- RbLi2BO3 in Pnma: ML-r2SCAN meta-GGA largest gap in the phonon spectrum 244 cm⁻¹
- K2CoTe2 (potassium cobalt telluride) in Ibam, #72: ML-r2SCAN+rVV10 largest gap in the phonon spectrum 16 cm⁻¹
- Ga7Te10 (gallium telluride) in R32, #155: ML-r2SCAN+rVV10 largest gap in the phonon spectrum 19 cm⁻¹
- Li2PaWSi6 (lithium protactinium tungsten silicide) in P-1, #2: ML-r2SCAN meta-GGA largest gap in the phonon spectrum 13 cm⁻¹
- Ba9Ge4S in I4/m, #87: ML-r2SCAN meta-GGA largest gap in the phonon spectrum 19 cm⁻¹
- PbAlF5 in I4/m: ML-r2SCAN meta-GGA largest gap in the phonon spectrum 38 cm⁻¹
- Te3H6LiO7P in P-1: ML-r2SCAN+rVV10 largest gap in the phonon spectrum 1619 cm⁻¹
- Rb3NpS4 in P2/c: ML-r2SCAN meta-GGA largest gap in the phonon spectrum 31 cm⁻¹